Values estimated by a neural network for real and hypothetical materials (not simulated directly)

MgNiSn2PPd8 (space group P3m1) / ML-r2SCAN / bulk modulus: 150 GPa
Fe3Y2Cu5S10 (space group P4/mmm) / ML-r2SCAN / bulk modulus: 70 GPa